A fitted model's guesses for known or invented materials

Crystal, Theory, Remark, Work of separation W_sep [J m⁻²]
Ag(001) on Ta3N5(011) (pseudobrookite structure), ML-r2SCAN+rVV10, this method failed a lab check, 1.02
interface between Zn(0001) and AlPO4(10−12) (berlinite type), ML-r2SCAN+rVV10, this method failed a lab check, 0.29
Cu(111) on RhSi(110) (FeSi structure), ML-r2SCAN+rVV10, this method failed a lab check, 2.98
interface between Au(111) and CaZrO3(001) (orthorhombic perovskite type), ML-r2SCAN+rVV10, this method failed a lab check, 0.84
interface between Sn(100) and C-terminated Ti3AlC(111) (antiperovskite type), ML-r2SCAN+rVV10, this method failed a lab check, 2.23
interface between La(111) and Nb2O5(100) (B-type pentoxide type), ML-r2SCAN+rVV10, this method failed a lab check, 3.10
interface between Cu3Au(111) and BN(110) (zinc blende structure), ML-r2SCAN+rVV10, this method failed a lab check, 0.97
interface between Na(110) and SnO2(110) (rutile type), ML-r2SCAN+rVV10, this method failed a lab check, 1.82
interface between Pt(001) and TaN(10−10) (tungsten carbide structure), ML-r2SCAN+rVV10, this method failed a lab check, 2.78
Cd(0001) on MgSiN2(100) (β-NaFeO2 structure), ML-r2SCAN+rVV10, this method failed a lab check, 1.15
Cu(001) on Si3N4(10−10) (α-silicon nitride structure), ML-r2SCAN+rVV10, this method failed a lab check, 2.06
interface between Pd(111) and Si-terminated W5Si3(110) (W5Si3 type), ML-r2SCAN+rVV10, this method failed a lab check, 4.05
interface between Re(0001) and Al-terminated Ti2AlN(0001) (211 MAX type), ML-r2SCAN+rVV10, this method failed a lab check, 4.34
interface between CuPd(110) and ZnTiO3(0001) (ilmenite type), ML-r2SCAN+rVV10, this method failed a lab check, 1.28
interface between Ni(111) and NbB(111) (CrB type), ML-r2SCAN+rVV10, this method failed a lab check, 4.63
interface between Mo(110) and TiSi(001) (FeB type), ML-r2SCAN+rVV10, this method failed a lab check, 4.13